Note: every value here is a machine-learned estimate of the named method's result; none was calculated or measured. Some random noise has been added.

We consider a platinum–fluorine defect pair (Pt<sub>Si</sub>–F<sub>i</sub>) in zinc-blende GeSi (ordered alloy phase), for which the ML-DFT-HSE06 complex binding energy (energy released on pairing) for neutral defects is 1.09 eV.
Property: total complex binding energy (summed formation energies of the neutral constituents minus that of the neutral cluster); system: a vacant site bordered by one S and one As in substitutional positions in silicon-I; ML-DFT-HSE06 value: 4.8 eV.
We report the ML-DFT-HSE06 association energy for neutral defects (positive means attraction) for the zirconium–zinc complex (Zrᵢ–Znᵢ) in zincblende SiGe (F-43m, #216, modeled as an ordered alloy) as 1.3 eV.
The ML-DFT-HSE06 functional places the binding energy (isolated defects minus complex) for neutral defects for Br on Ge's site next to Zr on Ge's site in diamond-cubic Ge (Fd-3m) at 3.1 eV.
